Properties predicted by machine learning for materials that may not exist

At the ML-r2SCAN+rVV10 level, tetragonal Ra₅Sb₂O₂ [P4/mmm] (at a temperature of 300 K) shows a lattice thermal conductivity κl in the absence of isotopic disorder of 0.91 W/(m K).
At the ML-r2SCAN+U level, a neutral oxygen vacancy defect in monoclinic LaU₃CuBO₁₃ [C2] (O-rich conditions) shows a defect formation enthalpy ΔHf of 2.24 eV.
According to ML-r²SCAN, monoclinic Sr₃Gd₄O₉ [Cm] has a mean κ_lat at 300 K with no phonon–isotope scattering (r2SCAN phonon BTE) of 2.37 W/(m K).
At the ML model of the study of a defect (r2SCAN+rVV10, against HSE06's band edges) level, interstitial Cl in Cu2HgSiTe2S2 [C2] (remark: further charges may be stable) shows a defect formation energy at mid-gap under the most favorable growth conditions of 2.43 eV.
At the ML-HSE06 with spin–orbit coupling level, In0.125Al0.1875Ga0.6875As/In0.375Al0.625As0.4375Sb0.5625 on In0.9375Al0.0625As(001) (remark: this method failed a lab check) shows a conduction band step from In₀.₁₂₅Al₀.₁₈₇₅Ga₀.₆₈₇₅As to In₀.₃₇₅Al₀.₆₂₅As₀.₄₃₇₅Sb₀.₅₆₂₅ of 0.75 eV.
According to ML-r²SCAN, triclinic Lu₄Zr₃O₁₂ [P1̄] (at a temperature of 300 K) has a lattice thermal conductivity κl in the absence of isotopic disorder of 4.7 W/(m K).
At the ML-r2SCAN+rVV10 with HSE06 band edges level, a rhombohedral ZnSnF₆(011̄2)/cubic GaSb(110) heterostructure shows a valence band step from GaSb to ZnSnF₆ of -5.95 eV.
At the ML-r²SCAN level, BaMgZn4In2AgRh2 [I-4m2] shows a Drude plasma energy ħΩ_p of 4.50 eV.
At the ML-r²SCAN level, a largely disordered Au₃Pt gate electrode on amorphous HfO₂, interfacial oxygen 2 nm⁻² (remark: a learned potential made the glass) shows a W_sep (unrelaxed) of 1.90 J m⁻².
At the ML-r²SCAN level, monoclinic Na₂CaZrSe₄ [P2/m] shows an effective mass of holes of 0.72 m0.
According to ML-HSE, Ra2CuO3 [Immm] has an estimated E_gap of 2.35 eV.
At the ML-r²SCAN level, monoclinic CaTmMgB₃O₈ [P2/c] shows a high-frequency dielectric constant of 3.07.
At the ML model of the study of a defect (r2SCAN, against HSE06's band edges) level, the hydrogen interstitial in orthorhombic ordered HgTe₀.₂₅S₀.₇₅ [Pmn2₁] (remark: further charges may be stable) shows a defect formation energy at mid-gap under the most favorable growth conditions of 0.44 eV.
At the ML model of the study of a defect (r2SCAN, against HSE06's band edges, with one trapped carrier's self-interaction removed) level, aluminum at the hafnium position in orthorhombic Ca₂HfO₄ [Pbam] (remark: further charges may be stable) shows a defect formation energy at mid-gap under the most favorable growth conditions of 0.69 eV.
At the ML-r²SCAN level, orthorhombic CaPtSiO₅ [Pbam] (remark: without LO-TO splitting) shows a maximum zone-center phonon frequency (no LO-TO splitting) of 906 cm⁻¹.
According to ML-GGA-PBEsol, orthorhombic Lu₂O₂Se [Amm2] has a K0 of 107 GPa.